# Estimates from a network trained on simulations (not calculations)

BiLiRb$_{2}$F$_{6}$ [Fm-3m, #225]
functional: ML-r²SCAN
mean electron effective mass: 1.92 electron masses

La$_{2}$AtO$_{6}$ [P2$_{1}$/c, #14]
functional: ML-r²SCAN
mean electron effective mass: 3.1 electron masses

MnMgO$_{2}$ [P4/mmm, #123]
functional: ML-r2SCAN, without spin-orbit coupling, over all directions
mean electron effective mass: 0.34 electron masses

GdTiTaO6 [Pna21]
functional: ML-r²SCAN
mean electron effective mass: 3.8 electron masses